Estimates, from a fitted model

# ML-estimated resistivity [μΩ cm]; ML-estimated formation enthalpy per atom [eV per atom]; ML-estimated Hill shear modulus [GPa]; ML-estimated Debye temperature Θ_D [K]; ML-estimated total thermal conductivity [W m⁻¹ K⁻¹]
CaSmNi3 is 39, -0.32, 37, 275, 20.9
Y3S4 is 150, -2.36, 36, 330, 3.90
TaRhTe5 is 56, -0.40, 21, 171, 15.0
Mn2RuGa is 120, -0.28, 76, 387, 12.9
EuFe2Ge2 is 200, -0.43, 47, 292, 6.8
Sn2Pt3 is 35, -0.57, 52, 235, 22.7
CdPtSi2 is 51, -0.31, 49, 284, 17.6
CaFe2As1.19P0.81 is 170, -0.71, 37, 303, 3.62
IrTmO2 is 43, -2.33, 76, 299, 22.1
BiAs is 110, -0.04, 21, 173, 6.3
BaMg0.99Ga0.01Ge is 150, -0.57, 24, 243, 1.43
Cr2.45Au2.55 is 21, -0.06, 60, 275, 39.1
La0.56Lu0.44As is 170, -1.61, 47, 280, 2.21
Pt3Au is 14, 0.04, 61, 224, 53
Fe1.25Al0.92O0.08 is 140, -0.33, 75, 499, 10.3
Mo0.107V0.963Se2 is 360, -0.78, 22, 220, 2.90
ZrSiAs is 57, -0.91, 90, 470, 20.1
NdAl1.42Si0.58 is 63, -0.68, 55, 382, 14.7
YSi4Ir4 is 120, -0.87, 90, 338, 8.9
Sm6Ta9Ti2Sb13 is 140, -0.64, 49, 244, 5.3
Al0.6Cd0.4 is 11, 0.05, 25, 283, 69
DyIrNi4 is 29, -0.37, 79, 354, 28.7
Hf3Al0.7Si1.3 (space group P4/mbm, No. 127) is 79, -0.70, 90, 330, 13.5
K2Zn5Sb4 is 110, -0.32, 12, 183, 1.84